{"formula": "barium germanide Ba2Ge", "sg": "Pnma, No. 62", "case": "point defect K_Ba", "xc": "ML-r2SCAN with HSE06 band edges", "remark": "further charges may be stable", "(−/0) CTL above the VBM [eV]": 0.00}
{"formula": "rubidium hexachloroplatinate (Rb2PtCl6)", "sg": "Fm-3m, No. 225", "case": "point defect Cr_Pt", "xc": "ML-r2SCAN+rVV10 with HSE06 band edges", "remark": "further charges may be stable", "(−/0) CTL above the VBM [eV]": 2.17}
{"formula": "silver bismuth selenide Ag3BiSe3", "sg": "R3c, No. 161", "case": "point defect Ni_Ag", "xc": "ML-hybrid DFT (HSE06)", "remark": "further charges may be stable", "(−/0) CTL above the VBM [eV]": 0.93}
{"formula": "GeSi7", "sg": "P-43m, No. 215", "case": "point defect Al_Ge", "xc": "ML-r2SCAN with HSE06 band edges", "remark": "further charges may be stable", "(−/0) CTL above the VBM [eV]": 0.03}
{"formula": "lanthanum vanadium oxide LaV3O9", "sg": "P21/m, No. 11", "case": "point defect Ca_La", "xc": "ML-r2SCAN with HSE06 band edges", "remark": "further charges may be stable", "(−/0) CTL above the VBM [eV]": 1.04}
{"formula": "copper zinc aluminum selenide CuZn2AlSe4", "sg": "I-42m, No. 121", "case": "point defect Li_Zn", "xc": "ML-r2SCAN with HSE06 band edges", "remark": "further charges may be stable", "(−/0) CTL above the VBM [eV]": 0.21}
{"formula": "GeSi3", "sg": "C2/m, No. 12", "case": "point defect Ga_Si", "xc": "ML-hybrid DFT (HSE06)", "remark": "further charges may be stable", "(−/0) CTL above the VBM [eV]": 0.03}
{"formula": "yttrium titanium fluoride Y4TiF16", "sg": "P-1, No. 2", "case": "point defect V_F", "xc": "ML-DD-RSH-CAM", "remark": "further charges may be stable", "(−/0) CTL above the VBM [eV]": 8.55}
{"formula": "gallium aluminum phosphide Ga3AlP4", "sg": "P-43m, No. 215", "case": "point defect Se_P", "xc": "ML-r2SCAN with HSE06 band edges", "remark": "further charges may be stable", "(−/0) CTL above the VBM [eV]": 2.33}
{"formula": "tin telluride (SnTe)", "sg": "Pnma, No. 62", "case": "point defect Nb_Sn", "xc": "ML-DD-RSH-CAM", "remark": "further charges may be stable", "(−/0) CTL above the VBM [eV]": 0.47}
{"formula": "Zn4TeSe3", "sg": "R3m", "case": "Se on Zn's site", "xc": "ML-hybrid DFT (HSE06)", "remark": "further charges may be stable", "(−/0) CTL above the VBM [eV]": 0.99}
{"formula": "potassium copper sulfide KCuS", "sg": "Pnma, No. 62", "case": "point defect As_S", "xc": "ML-r2SCAN+rVV10 with HSE06 band edges", "remark": "further charges may be stable", "(−/0) CTL above the VBM [eV]": 1.73}
{"formula": "In6As4S9", "sg": "P1, No. 1", "case": "point defect As_S", "xc": "ML-r2SCAN with HSE06 band edges", "remark": "further charges may be stable", "(−/0) CTL above the VBM [eV]": 0.12}
{"formula": "zinc indium tin phosphide ZnIn2SnP4", "sg": "I-42m, No. 121", "case": "point defect Mg_In", "xc": "ML-r2SCAN with HSE06 band edges", "remark": "further charges may be stable", "(−/0) CTL above the VBM [eV]": 0.02}
{"formula": "cadmium magnesium sulfide CdMgS2", "sg": "Pna21, No. 33", "case": "point defect S_Cd", "xc": "ML-DD-RSH-CAM", "remark": "further charges may be stable", "(−/0) CTL above the VBM [eV]": 2.64}
{"formula": "MgZnSi2N4", "sg": "Pna21", "case": "N vacancy", "xc": "ML-r2SCAN with HSE06 band edges", "remark": "further charges may be stable", "(−/0) CTL above the VBM [eV]": 4.09}